Calculated results with some random noise added

| crystal | symmetry | case | method | remark | result |
|---|---|---|---|---|---|
| alpha-Al2O3 | No. 167 | pair made of H in an interstitial position and C incorporated on the Al sublattice | approximate HSE06 | C_Al–H_i(-4) can rearrange into a lower defect; some electrons of C_Al–H_i(-4) may be the host's own; C_Al–H_i(-4) may not be converged; the host may rearrange around C_Al–H_i(-3) | transition level ε(3-/4-) measured from the VBM 7.36 eV |
| monoclinic HfO2 | P21/c | F on O's site next to N on O's site | approximate HSE06 | - | Eb for F_O⁺ + N_O⁻ ⇌ (F_O-N_O)⁰ (positive if bound) 0.45 eV |
| 4H-SiC | - | pair made of Ga incorporated on the Si sublattice and a C antisite on the Si site | approximate HSE06 | - | Eb for Fermi level at the valence band maximum (positive if bound) 0.19 eV |